Approximate values from a learned model for possibly hypothetical materials:

Calculations on cubic LaPd<sub>3</sub>(100) on top of InSe(0001) [P6<sub>3</sub>/mmc] with ML-r2SCAN+rVV10 with HSE06 band edges (remark: this method failed a lab check) yield an E<sub>c</sub> − E<sub>F</sub> at the interface of 0.4 eV.